ML estimates for known or invented materials (not simulated directly)

[ML-r2SCAN+rVV10] a-Bi-Sb-As (36 at.% Sb and 14 at.% As, balance Bi) (remark: a learned potential made the glass): mass density = 7.13 g/cc
[ML-r2SCAN+rVV10] amorphous Al45Si30Ir25 oxide (remark: a learned potential made the glass): mass density = 4.20 g/cc
[ML-r2SCAN+rVV10] a-Se-Sb-Sn (37 at.% Sb and 11 at.% Sn, balance Se) (remark: a learned potential made the glass): mass density = 5.46 g/cc
[ML-r2SCAN+rVV10] a-HfAlSiON (20.9 at.% Hf, 10.8 at.% Al, 7 at.% Si, 39.8 at.% O and 21.4 at.% N) (remark: a learned potential made the glass): mass density = 7.13 g/cc
[ML-r2SCAN+rVV10] amorphous Ti-doped SiO2 (13 cation % Ti) (remark: a learned potential made the glass): mass density = 2.32 g/cc
[ML-r2SCAN+rVV10] a-Se-Si-In (20 at.% Si and 3 at.% In, balance Se) (remark: a learned potential made the glass): mass density = 3.75 g/cc
[ML-r2SCAN] Co-P-B amorphous alloy (11 at.% P and 6 at.% B, balance Co) (remark: a learned potential made the glass): mass density = 8.31 g/cc
[ML-r2SCAN+rVV10] a-S-Ag-Sb (13 at.% Ag and 9 at.% Sb, balance S) (remark: a learned potential made the glass): mass density = 3.39 g/cc